At the ML-r²SCAN level, Na₃LiSi₃B₉ [R3̄m] (T/K = 300) shows a heat capacity at constant volume (C_v) of 2.19 MJ/(m³ K).
According to ML-r²SCAN+rVV10, Ba₂Ca₂P₃ [C2/m] (T/K = 300) has a heat capacity at constant volume (C_v) of 1.29 MJ/(m³ K).
At the ML-r²SCAN+rVV10 level, Zn₃AsTe₂ [Pbca] (T/K = 300) shows a heat capacity at constant volume (C_v) of 1.60 MJ/(m³ K).
According to ML-r²SCAN, Na₆WO₆ [R3̄] (T/K = 300) has a heat capacity at constant volume (C_v) of 2.67 MJ/(m³ K).